Learned estimates of DFT results (not first-principles results)

RuBiSbS₆ (space group P4₂nm), 300 K / ML-r2SCAN+U / isotopically pure lattice thermal conductivity 5 W/(m K)
chromium(II) iodide (space group R3c), 300 K / ML-r2SCAN+U+rVV10 / isotopically pure lattice thermal conductivity 2.1 W/(m K)
lanthanum sulfide (space group C2/m), temperature: 300 / ML-r2SCAN meta-GGA / mean lattice thermal conductivity with one isotope of each element at 300 K by the Boltzmann equation in r2SCAN 1.8 W/(m K)
yttrium(III) telluride (space group P2₁/c) / ML-r2SCAN+rVV10 / mean lattice thermal conductivity with one isotope of each element at 300 K by the Boltzmann equation in r2SCAN 1.9 W/(m K)